Estimates, from a fitted model

In0.07B0.93N    ML-estimated highest phonon frequency    1610 wavenumbers
Slide 4: PrZr₂Rh₂ at a glance
ML-estimated highest phonon frequency: 230 cm⁻¹
Reminder to self: ML-estimated melting point of HfIn2 = 1426 K.
# room-temperature ML-estimated linear thermal expansion coefficient for Al₀.₇₄In₀.₂₆N
value = '3.5 ppm/°C'
By comparison, the ML-estimated Poisson's ratio of Mg₄CoAl₅ is 0.24.
Students should remember that Cs₂TiV₂O₈ has an ML-estimated enthalpy of formation of -2.7 eV/at..
In contrast, tetragonal ZrAsO (P4/nmm, no. 129) has an ML-estimated lattice parameter of 3.63 Å.
The reference value for the ML-estimated bandgap of Ag₂.₀₈Cu₀.₉₂PS₄ is 2.06 eV.